Estimated by a model fitted to DFT

ML-predicted r2SCAN+rVV10 run on IrGe4(0001)/Cs2SnCl6(111) junction (remark: this method failed a lab check: work of separation) finished: work per unit area to separate the interface into two free surfaces = 0.2 J/m^2
ML-predicted r2SCAN+rVV10 run on cubic La2O3(110)/Si(110) junction finished: work per unit area to separate the interface into two free surfaces = 1.9 J/m^2
ML-predicted r2SCAN+rVV10 run on NiTe2(0001)/TaIr3(100) junction finished: work per unit area to separate the interface into two free surfaces = 2.6 J/m^2
ML-predicted r2SCAN+rVV10 run on Ni3C(10-14)/Mn2Au(103) junction finished: work per unit area to separate the interface into two free surfaces = 3.4 J/m^2
ML-predicted r2SCAN+rVV10 run on LiRhO2(10-14)/Ba3In2O6(001) junction finished: work per unit area to separate the interface into two free surfaces = 1.2 J/m^2
ML-predicted r2SCAN+rVV10 run on TaS2(0001)/Sc2C(0001) junction finished: work per unit area to separate the interface into two free surfaces = 4.3 J/m^2
ML-predicted r2SCAN+rVV10 run on PdCu3(100)/tetragonal ZrO2(100) junction (remark: this method failed a lab check: work of separation) finished: work per unit area to separate the interface into two free surfaces = 1.5 J/m^2
ML-predicted r2SCAN+rVV10 run on R-3m As(0001) on Pm-3m SrTiO3(100) (remark: this method failed a lab check: work of separation) finished: work per unit area to separate the interface into two free surfaces = 0.5 J/m^2
ML-predicted r2SCAN+rVV10 run on W2C(101)–AgMg(110) interface (remark: this method has passed no lab check, and failed one on pairs that react) finished: reversible work per unit area to separate the interface into two free surfaces = 2.6 J/m^2
ML-predicted r2SCAN+rVV10 run on P6/mmm YB2(11-20) on Pm-3m LaMg(111) finished: work per unit area to separate the interface into two free surfaces = 2.6 J/m^2
ML-predicted r2SCAN+rVV10 run on ScRh3(100)/Ti9Se2(010) junction finished: work per unit area to separate the interface into two free surfaces = 4 J/m^2
ML-predicted r2SCAN+rVV10 run on Co2MnSi(110)/NaCl(110) junction (remark: this method failed a lab check: work of separation) finished: work per unit area to separate the interface into two free surfaces = 0.6 J/m^2
ML-predicted r2SCAN+rVV10 run on Rh(111)/KLaTe2(0001) junction (remark: this method failed a lab check: work of separation) finished: work per unit area to separate the interface into two free surfaces = 0.4 J/m^2
ML-predicted r2SCAN+rVV10 run on TcP3(100)/InNbO4(010) junction finished: work per unit area to separate the interface into two free surfaces = 1.2 J/m^2
ML-predicted r2SCAN+rVV10 run on Be(0001)/FeB(110) junction finished: work per unit area to separate the interface into two free surfaces = 3.6 J/m^2
ML-predicted r2SCAN+rVV10 run on Zr2Se(110)/Pb(100) junction finished: work per unit area to separate the interface into two free surfaces = 2.1 J/m^2
ML-predicted r2SCAN+rVV10 run on MoO2(010)–Ga(010) interface (remark: this method has passed no lab check, and failed one on pairs that react) finished: reversible work per unit area to separate the interface into two free surfaces = 1.4 J/m^2
ML-predicted r2SCAN+rVV10 run on P6/mmm YCu5(0001) on Im-3m Li(111) finished: work per unit area to separate the interface into two free surfaces = 2.3 J/m^2
ML-predicted r2SCAN+rVV10 run on RbI(100)/Si(110) junction finished: work per unit area to separate the interface into two free surfaces = 0.3 J/m^2
ML-predicted r2SCAN+rVV10 run on Cs(100)/MnPd(001) junction finished: work per unit area to separate the interface into two free surfaces = 1.1 J/m^2
ML-predicted r2SCAN+rVV10 run on Pd(100)/cubic GeTe(100) junction (remark: this method failed a lab check: work of separation) finished: work per unit area to separate the interface into two free surfaces = 2.8 J/m^2
ML-predicted r2SCAN+rVV10 run on TiAl(101) on YF3(111) (β-YF3 structure) (remark: this method failed a lab check: a work of adhesion's change between two substrates) finished: reversible work per unit area to separate the interface into two free surfaces = 0.8 J/m^2
ML-predicted r2SCAN+rVV10 run on I4/mcm Ir3Si(110) on Pm-3m ZrRu(110) finished: work per unit area to separate the interface into two free surfaces = 5.6 J/m^2
ML-predicted r2SCAN+rVV10 run on trigonal SiO2(01-11)/RbSmO2(0001) junction finished: work per unit area to separate the interface into two free surfaces = 0.8 J/m^2
ML-predicted r2SCAN+rVV10 run on Li2Te(110)/Na2HgO2(001) junction finished: work per unit area to separate the interface into two free surfaces = 0.4 J/m^2
ML-predicted r2SCAN+rVV10 run on P63/mmc Cr2AlC(0001) on P63/mmc Li3As(10-10) (remark: this method failed a lab check: work of separation) finished: work per unit area to separate the interface into two free surfaces = 1.7 J/m^2
ML-predicted r2SCAN+rVV10 run on NbTe4(100)/ThO2(111) junction (remark: this method failed a lab check: work of separation) finished: work per unit area to separate the interface into two free surfaces = 0.5 J/m^2
ML-predicted r2SCAN+rVV10 run on As2Te3(100)/cubic HfO2(110) junction finished: work per unit area to separate the interface into two free surfaces = 0.3 J/m^2
ML-predicted r2SCAN+rVV10 run on P6/mmm YCo5(10-10) on Pm-3m HfRu(110) finished: work per unit area to separate the interface into two free surfaces = 4.3 J/m^2
ML-predicted r2SCAN+rVV10 run on Cu2GeTe3(121)/RuAl2(111) junction (remark: this method failed a lab check: work of separation) finished: work per unit area to separate the interface into two free surfaces = 1.7 J/m^2
ML-predicted r2SCAN+rVV10 run on KHgF3(110)/BeO(11-20) junction finished: work per unit area to separate the interface into two free surfaces = 1.2 J/m^2
ML-predicted r2SCAN+rVV10 run on I4/mmm MoSi2(110) on P-421m BaTe3(100) (remark: this method failed a lab check: work of separation) finished: work per unit area to separate the interface into two free surfaces = 1.3 J/m^2